Calculated results with some random noise added

approximate HSE06 hybrid DFT run on HfO2 in Pca21, Al on Hf's site next to F on O's site finished: binding energy (positive if they attract) (between neutral defects) = 5.28 eV
approximate HSE06 hybrid DFT run on cubic diamond (carbon), Sn on a lattice site adjacent to Sn on a lattice site (remark: Sn_C–Sn_C(0) may not be converged; Sn_C–Sn_C(-2) may not be converged) finished: transition level above valence band (0/-2) = 4.49 eV
approximate r2SCAN meta-GGA run on cuprite red copper oxide, B hopping between interstitial positions, -1 charge state (remark: The program warned of excitonic_instability at the lowest form or on the highest hop, so an electronic state may not be the lowest; The lowest form's or the saddle's largest moves, in the smaller cell and then in HSE06, add up to over 0.8 Å, so HSE06's value is less sure) finished: migration barrier (in all three dimensions) = 1.79 eV
approximate HSE06 hybrid DFT run on rhombohedral LaAlO3 in R-3c, vacancy of La next to a vacancy of O finished: binding energy (positive if they attract) (Fermi level at the valence band's top) = 0.09 eV
approximate r2SCAN meta-GGA run on hexagonal lanthanum sesquioxide, Cl hopping between interstitial positions, -1 charge state (remark: In r2SCAN a form with the displaced host atom further from the guest, or the host further rearranged, lies up to 0.4 eV below the lowest compact form) finished: migration barrier (within the (0 0 1) plane) = 0.96 eV
approximate HSE06 hybrid DFT run on 3C-gallium monophosphide, N at the P position adjacent to a P vacancy (remark: N_P–v_P can rearrange into a lower defect; v_P can rearrange into a lower defect) finished: binding energy (positive if they attract) (N_P(0) + v_P(-1) → N_P–v_P(-1)) = 0.35 eV
approximate HSE06 hybrid DFT run on α-quartz germanium(IV) oxide in P3121, trigonal, Al at the Ge position adjacent to Al at the Ge position (remark: the host may rearrange around Al_Ge–Al_Ge(+1); a lower state of Al_Ge–Al_Ge(+1) may be missing) finished: binding energy (positive if they attract) (Al_Ge(0) + Al_Ge(+1) → Al_Ge–Al_Ge(+1)) = 1.82 eV
approximate HSE06 hybrid DFT run on m-zirconium(IV) oxide, Ca at the Zr position adjacent to Si at the Zr position (remark: the host may rearrange around Ca_Zr–Si_Zr(0); the host may rearrange around Ca_Zr(0)) finished: binding energy (positive if they attract) (Ca_Zr(0) + Si_Zr(0) → Ca_Zr–Si_Zr(0)) = 1.13 eV
approximate HSE06 hybrid DFT run on ordered zinc-blende SiGe, Ar hopping between interstitial positions, neutral finished: migration barrier (in all three dimensions) = 1.69 eV
approximate HSE06 hybrid DFT run on HfSiO4 in I41/amd, B on Si's site next to a vacancy of O finished: transition level above valence band (+1/0) = 5.09 eV
approximate HSE06 hybrid DFT run on 2H-moly disulfide, W at the Mo position adjacent to an interstitial H atom finished: transition level below conduction band (0/-1) = -0.27 eV
approximate HSE06 hybrid DFT run on monoclinic gallium sesquioxide, Ca at the Ga position adjacent to Mg at the Ga position (remark: the host may rearrange around Ca_Ga–Mg_Ga(+1)) finished: binding energy (positive if they attract) (Fermi level at the host's own trapped hole's level) = 0.24 eV